A machine-learned model estimated all of the following values to approximate the stated functional; they are not calculations or measurements. Some random noise has been added.

The entry for the interface between In (101) and Mo₂C (111) containing a sheet density of 8.2e14 P atoms per cm² (remark: this method has passed no lab check, and failed one on pairs that react) records the surrogate r2SCAN+rVV10 relaxed interfacial work of separation as 1.32 J m-2.
In this work, the relaxed film-substrate work of separation for Mo (110)/Ti-terminated TiB₂ (0001) with 3.2 F atoms per square nanometre between film and substrate (remark: this method has passed no lab check, and failed one on pairs that react) at the surrogate r2SCAN+rVV10 level is 3.5 J m-2.
With the surrogate DFT (r2SCAN) functional, the interfacial work of separation (both surfaces relaxed, impurity retained by the one that binds it more strongly) for a film of Nb (110) on polar orthorhombic hafnia-structured ZrO₂ (100) with 6.5 O atoms per square nanometre at the interface (remark: not checked against measurements) works out to about 1.5 J m-2.
Entry for an overlayer of W (110) on rock salt-structured TaN (110) with Cr at an areal density of 7.3 nm^-2 at the buried interface (remark: not checked against measurements): surrogate DFT (r2SCAN) impurity-modified work of separation = about 5.16 J m-2.
For reference, the surrogate DFT (r2SCAN) relaxed interfacial work of separation for the Nb (110)-on-Mo₂C (111) interface carrying an amount of B equivalent to 1/4 ML (remark: not checked against measurements) is about 4.1 J m-2.
The predicted work of separation for the Co (0001)/WO₃ (001) stack with 4.6e14 H atoms per square centimetre between the layers (remark: not checked against measurements), using surrogate DFT (r2SCAN), is 0.7 J m-2.
The predicted relaxed adhesion energy (work per area to split the interface, minimized over which surface keeps the impurity) for Mo₂C (111) covered first with 13.3 atoms/nm² of C and then with Mg (0001) (remark: this method has passed no lab check, and failed one on pairs that react), using surrogate r2SCAN+rVV10, is 2.6 J m-2.
For the work of separation (relaxed separated slabs minus the joined interface, per unit area, with the impurity on its preferred side) of the Ni (111)/LaInO₃ (100) interface after the addition of C at 11.7 atoms per nm² (remark: this method failed a lab check: a work of adhesion's change between two substrates), surrogate r2SCAN+rVV10 yields 0.9 J m-2.
